Estimated by a model fitted to DFT

formula & symmetry & case & theory & reaction energy gain for P_Zr(-1) + S_O(0) → P_Zr–S_O(-1) [eV] \\
\hline
monoclinic ZrO2 & P21/c & one P atom in place of a host Zr atom adjacent to one S atom in place of a host O atom & ML-HSE06 & 1.21 \\